Surrogate-model predictions for materials that may not exist

ML-DFT (r2SCAN) run on iridium [Fm-3m, #225], isolated Mo solute atom finished: heat of solution from its element = -1.18 eV
ML-DFT (r2SCAN) run on SrCuSn [P-6m2, #187] finished: plasma frequency = 4.57 eV
ML-DFT (r2SCAN) run on Pd2Ca5Ga [P4/mmm, #123], (103) surface plane finished: surface energy = 0.66 J/m²
ML-DFT (r2SCAN) run on KMoO2(AsO4) [Fddd] finished: static dielectric constant = 9.8
ML-DFT (r2SCAN) run on Zr4CAs3 [P63/mmc, #194], (10-10) surface plane finished: work function = 4.18 eV
ML-r²SCAN+rVV10 run on Cd2Sb2S5 [P21/c, #14], neutral antimony vacancy defect, at the Sb-rich extreme finished: formation energy = 2.50 eV
ML-r²SCAN+rVV10 run on Pm-3m ScPt(111) on P63/m Ca5P3O12F(11-20) (remark: this method failed a lab check) finished: work of separation = 1.14 J/m²
ML-r²SCAN+rVV10 run on bilayer CuCN2H3 (remark: this method failed a lab check) finished: work of separation = 0.352 J/m²
ML-DFT (r2SCAN) run on CaLaNi2As2 [P-3m1, #164] finished: shear modulus = 45.3 GPa
ML-DFT (r2SCAN) run on PdPt5P [P4/mmm, #123] finished: plasma frequency = 5.39 eV
ML-r²SCAN+rVV10 run on Cu2AuSnGe4 [I-42m] finished: estimated band gap = 0.00 eV
ML-r²SCAN+rVV10 run on tungsten carbide-type MoC(10−10) with a CuAu(101) overlayer (remark: this method failed a lab check) finished: work of separation = 2.95 J/m²
ML-r²SCAN+rVV10 run on S16H12F4N2 [P21/c, #14] finished: electron effective mass = 3.6 electron masses
ML-DFT (r2SCAN) run on TmMg3Au2 [P-62m, #189] finished: formation energy = -0.62 eV per atom
ML-r²SCAN+rVV10 run on SnO2(110) [P42/mnm] covered by TiB(101) [Pnma] (remark: this method failed a lab check) finished: work of separation = 3.88 J/m²
ML-r²SCAN+rVV10 with HSE06 band edges run on Sr3Sb4S9 [Pna21, #33], tellurium atom occupying an antimony lattice site (remark: further charges may be stable) finished: transition level above valence band (+1/0) = 1.16 eV
ML-HSE06 with spin-orbit coupling where it matters, averaged at 300 K, over all directions run on Ag3HgVO4 [P1, #1] finished: mean hole mass in HSE06 = 0.92 mₑ
ML-r²SCAN+rVV10 run on Pt2Ge(11-21) [P-62m] covered by TaP(101) [I41md] (remark: this method failed a lab check) finished: work of separation = 3.23 J/m²
ML-r²SCAN with HSE06 band edges run on NbIr3/AlGaN2(10-10) interface (remark: this method failed a lab check) finished: electron barrier = 2.07 eV
ML-DFT (r2SCAN) run on HfVAl [P-3m1] finished: shear modulus = 76 GPa
ML-r²SCAN+rVV10 with HSE06 band edges run on BaMg2Bi2(10-11) [P-3m1] with a KH(100) [Fm-3m] overlayer, coincidence cell 2 finished: valence offset (film less substrate) = -2.97 eV
ML-DFT (r2SCAN) run on Sr2OS [Pmmn, #59], (001) surface plane finished: surface energy = 0.42 J/m²
ML-DFT (r2SCAN) run on Sr4Ge3Bi20 [Pm-3n, #223] finished: bulk modulus = 41.3 GPa
ML-r²SCAN+rVV10 run on monolayer GaTe on As(01-12) finished: unrelaxed work of separation = 0.28 J/m²